Estimates, from a fitted model

ML-estimated Young's modulus [GPa]
HgCP5H2 28
Gd3Co0.7Ni1.3 [C2/m] 55
Ag2S0.1Se0.9 32
AgZrLiN 150
Ho2.1Tb0.9NbO7 200
Hf4TiInN4 290
Sc1.45Yb0.55Si2O7 200
Ti0.27Nb0.73C 500